AlK3Te3(001) surface (P21/c, monoclinic), from the bulk band edges
functional: ML-r²SCAN+rVV10
ionization potential: 4.28 eV

RbTaW2Se6 (P-62m), interstitial Ta
functional: ML-r²SCAN with HSE06 band edges
remark: further charges may be stable
donor level (+/0) above Ev: 1.27 eV

ClH2O2Sm(101) surface (Pnma, orthorhombic)
functional: ML-r²SCAN
remark: 4f levels left out
ionization potential: 6.98 eV

As4BeSi2Zn (I-42m, tetragonal)
functional: ML-GW (G0W0@r²SCAN)
predicted band gap: 1.15 eV